In0.125Al0.6875Ga0.1875Sb/AlxGa1−xSb (x = 0.9375) (substrate: GaSb(110)) | ML-HSE06 + spin-orbit coupling (remark: this method failed a lab check) | CBO (Al0.9375Ga0.0625Sb relative to In0.125Al0.6875Ga0.1875Sb) 0.03 eV